A fitted model's guesses

ML-r²SCAN+rVV10 with HSE06 band edges run on cubic ZnS(110) on an AlAs(110) substrate finished: valence offset (film less substrate) = -1.2 eV
ML-r²SCAN+rVV10 run on non-crystalline ZrO2-Al2O3 (molar ratio 93:7) (remark: a learned potential made the glass) finished: density = 5.3 g/cm³
ML-DFT (r2SCAN) run on Co4 S8 Ti1 (F-43m) finished: static dielectric constant = 16
ML-TASK run on Hf1 O4 Pb2 (Pbam) finished: estimated band gap = 3.3 eV
ML-r²SCAN+rVV10 with HSE06 band edges run on rock-salt NbN(100)/Nd2Ge2O7(110) [C2/m] contact (remark: this method failed a lab check; 4f levels left out) finished: electron barrier = 1.0 eV
ML-DFT (r2SCAN) run on Ir2 Ta1 (Pnma), single Ir ↔ Ta site swap, charge: 0 finished: energy to exchange two nearby atoms = 2.5 eV
ML-DFT (r2SCAN) run on Y6MgZn2 (Immm) finished: formation energy = -0.2 eV per atom
ML-DFT (r2SCAN) run on Ce1 Ge8 Nb7 O32 (I-42m) finished: shear modulus = 85 GPa